ML estimates for real and hypothetical materials

Fe (space group P4132), dilute Sb solute; ML-r²SCAN; heat of solution from its element 0.51 eV
K2C2O4 (space group P21/c), C vacancy; ML-HSE06 (remark: further charges may be stable); transition level above valence band (0/-1) 3.22 eV